Estimated by a model fitted to DFT

Calculations on Ti at a site normally held by Ga with the O_i defect as its nearest neighbour in InGaZnO4 in P2/m (an ordered alloy) with surrogate HSE06 yield a charge-conserving binding energy for Ti_Ga(+1) + O_i(-2) → Ti_Ga–O_i(-1) of 1.36 eV.